Surrogate-model predictions

Pm-3m Ni3Si(110) on P21/m MoTe2(001); ML-predicted r2SCAN+rVV10; work of separation: 1.84 J/m²
Fe(110) on Ga2O3(11−20) (corundum structure); ML-predicted r2SCAN+rVV10 (remark: this method failed a lab check: a work of adhesion's change between two substrates); work of separation: 2.15 J/m²
Ta₂Ni(110) [I4/mcm]/Ag₅SbS₄(110) [Cmc2₁]; ML-predicted r2SCAN+rVV10 (remark: this method failed a lab check: work of separation); work of separation: 3.18 J/m²
AuSn(10-11) [P6₃/mmc]/V(110) [Im-3m]; ML-predicted r2SCAN+rVV10; work of separation: 3.1 J/m²
Nb₃Sn(100) [Pm-3n]/SrBi₂Ta₂O₉(100) [Cmc2₁]; ML-predicted r2SCAN+rVV10 (remark: this method failed a lab check: work of separation); work of separation: 3.25 J/m²
V₅Si₃(100) [I4/mcm]/Os(10-11) [P6₃/mmc]; ML-predicted r2SCAN+rVV10; work of separation: 5.93 J/m²
film of Ni(001) on B-terminated ScB₂(11−21) (aluminium diboride type); ML-predicted r2SCAN+rVV10 (remark: this method has passed no lab check, and failed one on pairs that react); work of separation: 4.89 J/m²
Be(10-10) [P6₃/mmc]/Nb₂O₅(100) [C2/c]; ML-predicted r2SCAN+rVV10 (remark: this method failed a lab check: work of separation); work of separation: 1.41 J/m²
Nb₃Te₄(10-10) [P6₃/m]/ZrTe(10-11) [P-6m2]; ML-predicted r2SCAN+rVV10; work of separation: 1.63 J/m²
IrSi(011) [Pnma]/B₁₃C₂(01-12) [R-3m]; ML-predicted r2SCAN+rVV10; work of separation: 3.59 J/m²
MoP(10-11) [P-6m2]/CuInO₂(01-12) [R-3m]; ML-predicted r2SCAN+rVV10 (remark: this method failed a lab check: work of separation); work of separation: 1.81 J/m²
BaAg₅(10-10) [P6/mmm]/MgF₂(110) [P4₂/mnm]; ML-predicted r2SCAN+rVV10 (remark: this method failed a lab check: work of separation); work of separation: 0.61 J/m²
HoAs(100) [Fm-3m]/Os(10-10) [P6₃/mmc]; ML-predicted r2SCAN+rVV10; work of separation: 2.92 J/m²
TiAlN₂(001) [P4/mmm] [rock salt (100)]/Au(110) [Fm-3m]; ML-predicted r2SCAN+rVV10; work of separation: 2.15 J/m²
film of Sc(0001) on V-terminated V₃Si(001) (A15 type); ML-predicted r2SCAN+rVV10 (remark: this method has passed no lab check, and failed one on pairs that react); work of separation: 3.48 J/m²
Mn₂Au(001) [I4/mmm]/As(0001) [R-3m]; ML-predicted r2SCAN+rVV10; work of separation: 2.24 J/m²
CdCl₂(0001) [R-3m]/Ca₃PN(110) [Pm-3m]; ML-predicted r2SCAN+rVV10; work of separation: 0.51 J/m²
Im-3m Ir3Ge7(100) on P42/mnm MgH2(110); ML-predicted r2SCAN+rVV10 (remark: this method failed a lab check: work of separation); work of separation: 1.19 J/m²
SrSn(010) [Cmcm]/CuBS₂(110) [I-42d]; ML-predicted r2SCAN+rVV10 (remark: this method failed a lab check: work of separation); work of separation: 0.76 J/m²
Fm-3m ZrO2(110) on P3121 AlAsO4(01-12); ML-predicted r2SCAN+rVV10; work of separation: 1.79 J/m²
Pt₂Si(112) [I4/mmm]/HfGeTe₄(010) [Cmc2₁]; ML-predicted r2SCAN+rVV10 (remark: this method failed a lab check: work of separation); work of separation: 0.85 J/m²
Dy(0001) [P6₃/mmc]/YbHg(111) [Pm-3m]; ML-predicted r2SCAN+rVV10; work of separation: 1.92 J/m²
NiMnSb(111) [F-43m]/CdS(0001)B [P6₃mc]; ML-predicted r2SCAN+rVV10 (remark: this method failed a lab check: work of separation); work of separation: 1.85 J/m²
PbF₂(111) [Fm-3m]/MoTe₂(0001) [P6₃/mmc]; ML-predicted r2SCAN+rVV10; work of separation: 0.27 J/m²